# Machine-learning estimates (not calculations)

Q: What does ML-r²SCAN give for rhombohedral B2 Cd1 O6 Pt1 (space group R-3)?
A: The low-frequency dielectric constant is 9.

Task: estimate the ML-HSE result for triclinic Na1 Sb5 Se8 (space group P1).
Answer: estimated energy gap 1.4 eV